Neural-network predictions for real and hypothetical materials (not calculations).

Within ML-DFT-r2SCAN, hexagonal Rh$_{3}$O in P6$_{3}$22, #182 is found to have an elastic constant (C13) of 181 GPa. orthorhombic BaLa$_{2}$MnSb$_{4}$ in Cmcm, #63 was studied in ML-DFT-r2SCAN, where its elastic constant (C13) equals 29 GPa. rhombohedral Mg$_{4}$Pt$_{2}$GaAg in R$\bar{3}$m, #166 was studied in ML-DFT-r2SCAN, where its elastic constant (C13) equals 51 GPa. Within ML-DFT-r2SCAN, orthorhombic BaAu$_{2}$In$_{2}$ in Pnma, #62 is found to have an elastic constant (C13) of 48 GPa. Within ML-DFT-r2SCAN, Ca2LaNi4P4 in P-6m2 is found to have an elastic constant (C13) of 69 GPa. Within ML-DFT-r2SCAN, trigonal PdAgSn$_{2}$ in P$\bar{3}$m1, #164 is found to have an elastic constant (C13) of 66 GPa. Rh2TiGe in I4/mmm was studied in ML-DFT-r2SCAN, where its elastic constant (C13) equals 168 GPa. tetragonal Nb$_{4}$RhNi in P4/mcc, #124 was studied in ML-DFT-r2SCAN, where its elastic constant (C13) equals 151 GPa.